ML-r²SCAN predicts that Pt3C3N in C2 has an enthalpy of formation of 0.15 eV per atom.

ML-r²SCAN gives the (100) surface of Nb2WSi2 in P4/mbm a vacuum work function of 4.16 eV.

an ML model of an optimally tuned hybrid with spin-orbit coupling gives rhombohedral lead tin sulfide Pb$_{4}$SnS$_{6}$ in R$\bar{3}$c, No. 167 an estimated E$_{gap}$ of 1.42 eV.

ML-r²SCAN gives TbFe₃CuB (terbium iron copper boride) in P6/mmm an intrinsic resistivity at 300 K of 42.7 μΩ cm.

ML-HSE gives monoclinic Ti$_{5}$AsO$_{12}$ in C2/m, No. 12 an estimated E$_{gap}$ of 0.27 eV.

ML-r2SCAN, with HSE06's ε∞ gives monoclinic C$_{9}$H$_{13}$NOS$_{2}$ in P2$_{1}$/m, No. 11 a static relative permittivity of 3.97.

ML-r2SCAN+U predicts that monoclinic calcium chromium fluoride CaCrF$_{5}$ in C2/c, No. 15 has a bulk modulus B of 82 GPa.

ML-r²SCAN gives crystalline Ni$_{3}$Ir on top of a-HfO$_{2}$ (remark: a learned potential made the glass) an unrelaxed work of separation of 1.59 J m-2.

ML-r²SCAN predicts that the (001) monoclinic TiPt$_{3}$K$_{2}$I$_{6}$Cl$_{6}$ surface in C2/m, No. 12 has a surface energy γ of 0.06 J m-2.

ML-r2SCAN+rVV10 with HSE06 band edges predicts that monolayer GaSe on Au(111) (remark: this method failed a lab check) has a Φ$_{Bn}$ of 1.03 eV.

ML-HSE predicts that Sr4Ge3O10 in Cmce has an ε$_{∞}$ of 3.41.

ML-r2SCAN+rVV10 gives Pm-3m Ni3Ge(100) on Pmc21 InGaN2(100) [wurtzite (11-20)] (remark: this method failed a lab check) a work of separation per unit area of 3.08 J m-2.